ordered Na0.5Li1.5S (0001) surface (P-3m1, No. 164), from the bulk band edges; ML-hybrid DFT (HSE06); ionization energy 4.12 eV
TaNbCuZnGa4 (112) surface (P4/mmm, No. 123); ML-DFT (r2SCAN); work function 4.50 eV
cubic FeCo(110) deposited on cubic BAs(100); ML-r2SCAN+rVV10 with HSE06 band edges (remark: this method failed a lab check); electron barrier 1.38 eV
Mg2Cu3Mo3Br2 (Pmma, No. 51); ML-PBEsol + SOC; phonon-limited resistivity at 300 K 36.0 μΩ cm
molybdic oxide (Pna21, No. 33), Zn at an interstitial site (Zn_i), in the growth that favours it most; ML-r2SCAN with HSE06 band edges (remark: further charges may be stable); formation energy with Fermi level in mid gap -1.09 eV
melt-quenched amorphous Nb19.1La10Sc3.2O67.6; ML-r2SCAN+rVV10 (remark: a learned potential made the glass); density 5.14 g/cm³
Bi2CaO4 (P4/ncc, No. 130), one bismuth and one calcium atom with their lattice sites swapped, charge: 0; ML-DFT (r2SCAN); energy to exchange two nearby atoms 1.25 eV
amorphous Si12Sb11S62Te15; an ML model of a learned potential; density 3.13 g/cm³
HoPt3B (P-421m, No. 113); ML-DFT (r2SCAN); bulk modulus 195 GPa
Cd5Al2Sb2S5 (110) surface (Imm2, No. 44); ML-r2SCAN+rVV10; surface energy 0.56 J/m2
Ho4AsTe3 (I422, No. 97); ML-r2SCAN+rVV10 (remark: 4f levels left out); estimated band gap 0.00 eV
amorphous Si55Mg36Al9 oxide; ML-r2SCAN with HSE06's shift (remark: a learned potential made the glass; this method failed a lab check); estimated Tauc gap 6.06 eV
Tl2Mg3Te4 (Ibam, No. 72); ML-r2SCAN+rVV10; bulk modulus 24.4 GPa
Hf6O3N6 (P21), (100) surface; ML-r2SCAN+rVV10; surface energy 1.91 J/m2
GaAs(001)/Hf2Si interface; ML-DFT (r2SCAN); interface energy 0.53 J/m²
P63/mmc NiAs(10-10) on Fm-3m PbF2(111); ML-r2SCAN+rVV10 with HSE06 band edges (remark: this method failed a lab check); electron barrier 2.60 eV
P42/mnm RuO2(101) on F-43m TaRuSb(110); ML-r2SCAN+rVV10 with HSE06 band edges (remark: this method failed a lab check); electron barrier 0.82 eV
Na2SrY3Ho3I2O14 (P1, No. 1); ML-DFT (r2SCAN); formation energy -2.83 eV/atom
Sr7Zr(BO3)6 (R-3, No. 148), substitutional Cl on the O site (Cl_O); ML-hybrid DFT (HSE06) (remark: further charges may be stable); transition level above valence band (+1/0) 4.37 eV
BaZr5O11 (Cmcm, No. 63); ML-DFT (r2SCAN); estimated band gap 4.44 eV
V4Cd2C2SO19 (C2/m, No. 12); ML-hybrid DFT (HSE06); estimated band gap 3.45 eV
tantalum mononitride (20-21) surface (P63/mmc, No. 194); ML-DFT (r2SCAN); work function 3.86 eV
antifluorite Ir2P(100) deposited on tetragonal CdZnTe2(100) [zincblende (110)]; ML-r2SCAN+rVV10 with HSE06 band edges (remark: this method failed a lab check); electron barrier 0.56 eV
film of orthorhombic AlGaN2(010) [wurtzite (10-10)] on monoclinic Ta2O5(100); ML-r2SCAN+rVV10 with HSE06 band edges; valence offset (film less substrate) 1.30 eV